Crystal & Symmetry & Method & Estimated energy gap [eV] \\
\hline
In$_{6}$Ag$_{2}$SnGeSe$_{13}$ & Pmn2$_{1}$ & ML-HSE & 1.46 \\
C$_{8}$H$_{20}$N$_{10}$Ni & P2$_{1}$/c & ML-HSE & 4.33 \\
CH$_{10}$Br$_{3}$MnNO$_{2}$ & P2$_{1}$/c & ML-HSE & 5.12 \\
EuSb2O(BO3)2 & P63/m & ML-G0W0 with spin-orbit coupling & 1.70 \\
Ni$_{2}$VSb & Cmcm & ML-HSE & 0.00 \\
CuPt$_{2}$F$_{12}$ & P-1 & ML-HSE & 0.35 \\
SrCa$_{2}$Te$_{3}$ & Immm & ML-HSE & 2.35 \\
Fe$_{2}$Sb$_{3}$P$_{4}$Ru & C2/m & ML-GW (G0W0@r2SCAN) & 0.55 \\
TlCdInBr$_{4}$ & P2$_{1}$/m & ML-HSE & 3.27 \\
Cd$_{6}$Hf$_{9}$N$_{16}$ & I-42m & ML-HSE & 1.90 \\
Li$_{2}$Lu$_{3}$RbSe$_{6}$ & P-1 & ML-HSE & 2.71 \\
Ba$_{5}$Bi$_{2}$ & C2/c & ML-HSE & 0.00 \\
Pd$_{3}$O$_{4}$ & Fd-3m & ML-HSE & 0.08 \\
Sr$_{4}$Ta$_{2}$O$_{9}$ & P-3c1 & ML-HSE & 5.76 \\
K$_{3}$Ca$_{2}$PtO$_{6}$ & C2/m & ML-HSE & 0.44 \\
SrIrTaO$_{6}$ & P4$_{2}$nm & ML-HSE & 1.55 \\
ZnGaAsTe & R3m & ML-GW (G0W0@r2SCAN) & 1.25 \\
Rb$_{5}$Nb$_{3}$VFeSe$_{10}$ & P1 & ML-DD-r2SCANH with spin-orbit coupling & 1.34 \\
ScCd2Ag4AsS12 & P213 & an ML model of an optimally tuned hybrid with spin-orbit coupling & 2.20 \\
HfIrZn & P-62m & ML-HSE & 0.00 \\
Al$_{2}$SiO$_{5}$ & Pm & ML-HSEsol & 6.30 \\
Sr$_{2}$YAlO$_{5}$ & Ima2 & ML-DD-RSH-CAM with spin-orbit coupling & 6.63 \\
AgAlGeSe$_{4}$ & I-4 & ML-HSE06+D3 & 2.49 \\
Ta12In2Te24Au3S & F-43m & ML-HSE & 0.00 \\
Ga$_{3}$Si$_{2}$N$_{14}$ & Pm & ML-HSE & 1.21 \\
Sc$_{2}$AlGe$_{2}$Se$_{5}$ & Pmn2$_{1}$ & ML-HSE & 0.00 \\
RaHBr & P4/nmm & ML-HSE & 4.26 \\
MgSO4·H2O & C2/c & ML-GW (G0W0@r2SCAN) & 9.93 \\
Ca$_{10}$In$_{3}$Sn$_{5}$I$_{3}$Cl$_{30}$ & P1 & ML-HSE & 3.69 \\
La$_{2}$CdS$_{4}$ & Fd-3m & ML-GW (G0W0@r2SCAN) & 2.45 \\
HfAl2W2S6O2 & P31m & ML-HSE & 1.69 \\
Ca$_{3}$Tl$_{21}$Ga$_{7}$Sb$_{32}$ & P4 & ML-HSE & 0.10 \\